Rough figures, taken from calculations and perturbed at random.

At the approximate r2SCAN+rVV10 with HSE06 band edges level, the VBO (AgScO2 − GeO2) for R-3m AgScO2(01-12) on P42/mnm GeO2(100) is about 2.1 eV.
The VBO (BaS − Ga2Se3) obtained with approximate r2SCAN+rVV10 with HSE06 band edges for barium sulfide (100) (Fm-3m) grown on gallium(III) selenide (010) (Cc) is about -1.20 eV.
Within approximate r2SCAN+rVV10 with HSE06 band edges, the VBO (Cu2ZnSnS4 − Si3Ge) for CZTS(100) (I-4) grown on Si3Ge(110) (P-4m2) [diamond structure (100)] comes to -0.09 eV.
The approximate r2SCAN+rVV10 with HSE06 band edges result for the VBO (ScAlN2 − CaMg2Bi2) of Pmc21 ScAlN2(100) [wurtzite (11-20)] on P-3m1 CaMg2Bi2(10-11) is about -2.15 eV.
In approximate r2SCAN+rVV10 with HSE06 band edges, the VBO (RuTe2 − K3AuO) associated with ruthenium ditelluride (110) (Pa-3) grown on potassium auride oxide (110) (Pm-3m) is 0.10 eV.
